Q: What does ML-r2SCAN, quasi-harmonic to first order give for CoLaRh (P6̄2m)?
A: The r2SCAN-calculated average linear thermal expansivity at T = 300 K is 13.5 ×10⁻⁶ K⁻¹.

Task: estimate the ML-r2SCAN, quasi-harmonic to first order result for AsMgNi (Pnma).
Answer: r2SCAN-calculated average linear thermal expansivity at T = 300 K 16.6 ×10⁻⁶ K⁻¹

Q: What does ML-r2SCAN, quasi-harmonic to first order give for CoReTb (Imma)?
A: The r2SCAN-calculated average linear thermal expansivity at T = 300 K is 8.4 ×10⁻⁶ K⁻¹.

Task: estimate the ML-r2SCAN, quasi-harmonic to first order result for Nb₂PtV₃ (P6₃/mmc).
Answer: r2SCAN-calculated average linear thermal expansivity at T = 300 K 6.6 ×10⁻⁶ K⁻¹

Q: What does ML-r2SCAN meta-GGA give for GaLiSSe (I2₁2₁2₁)?
A: The orientation-averaged linear expansion coefficient α(300 K) is 10.6 ×10⁻⁶ K⁻¹.

Q: What does ML-r2SCAN, quasi-harmonic to first order give for CsO₈Sb₃ (C2/c)?
A: The r2SCAN-calculated average linear thermal expansivity at T = 300 K is 5.9 ×10⁻⁶ K⁻¹.

Q: What does ML-r2SCAN, quasi-harmonic to first order give for GeNaO₅Pa (C2/c)?
A: The r2SCAN-calculated average linear thermal expansivity at T = 300 K is 7.3 ×10⁻⁶ K⁻¹.

Q: What does ML-r2SCAN, quasi-harmonic to first order give for CaH₈Mg₂Ru (R3̄)?
A: The r2SCAN-calculated average linear thermal expansivity at T = 300 K is 18.9 ×10⁻⁶ K⁻¹.